Ni5Te8Rh27 (I-43m) was studied in ML-r2SCAN, quasi-harmonic to first order, where its mean linear thermal expansion at 300 K by r2SCAN equals 10.2 10⁻⁶/K.
Within ML-r2SCAN, quasi-harmonic to first order, MgGa2O4 (Pnma) is found to have a mean linear thermal expansion at 300 K by r2SCAN of 10.9 10⁻⁶/K.
tetragonal SnPt₆Cr (No. 123) was studied in ML-r2SCAN, quasi-harmonic to first order, where its mean linear thermal expansion at 300 K by r2SCAN equals 10.2 10⁻⁶/K.
FeF3 (Cmcm) was studied in ML-r2SCAN, quasi-harmonic to first order, where its mean linear thermal expansion at 300 K by r2SCAN equals 19.0 10⁻⁶/K.
Within ML-r2SCAN, quasi-harmonic to first order, BaGdZn2Ge2 (P63/mmc) is found to have a mean linear thermal expansion at 300 K by r2SCAN of 13.3 10⁻⁶/K.
Within ML-r2SCAN, quasi-harmonic to first order, cubic Ni₃Se₂S (No. 212) is found to have a mean linear thermal expansion at 300 K by r2SCAN of 10.1 10⁻⁶/K.
orthorhombic Co₂Fe₄Ge₃ (No. 16) was studied in ML-r2SCAN, quasi-harmonic to first order, where its mean linear thermal expansion at 300 K by r2SCAN equals 15.3 10⁻⁶/K.
monoclinic Rh₂Sn₂MnNa₂S₉ (No. 12) was studied in ML-r2SCAN+rVV10, where its mean linear thermal expansion at 300 K equals 12.1 ppm/K.
Within ML-r2SCAN+rVV10, Al2Ga4Ge2CS3 (C2/c) is found to have a mean linear thermal expansion at 300 K of 6.1 ppm/K.
Within ML-r2SCAN+U, monoclinic MoCsP₂O₇ (No. 14) is found to have a mean linear thermal expansion at 300 K of 9.7 ppm/K.
monoclinic PtSr₃Ge₃ (No. 12) was studied in ML-r2SCAN, quasi-harmonic to first order, where its mean linear thermal expansion at 300 K by r2SCAN equals 15.0 10⁻⁶/K.
rhombohedral MnAuO₂ (No. 166) was studied in ML-r2SCAN, quasi-harmonic to first order, where its mean linear thermal expansion at 300 K by r2SCAN equals 6.7 10⁻⁶/K.
triclinic BiSnFe₃Y₅ (No. 2) was studied in ML-r2SCAN, quasi-harmonic to first order, where its mean linear thermal expansion at 300 K by r2SCAN equals 11.9 10⁻⁶/K.
monoclinic SnPtO (No. 4) was studied in ML-r2SCAN, quasi-harmonic to first order, where its mean linear thermal expansion at 300 K by r2SCAN equals 7.0 10⁻⁶/K.
orthorhombic Cu₂Ti₃O₈ (No. 64) was studied in ML-r2SCAN+U, where its mean linear thermal expansion at 300 K equals 8.5 ppm/K.
Within ML-r2SCAN, quasi-harmonic to first order, monoclinic YSbO₄ (No. 14) is found to have a mean linear thermal expansion at 300 K by r2SCAN of 4.4 10⁻⁶/K.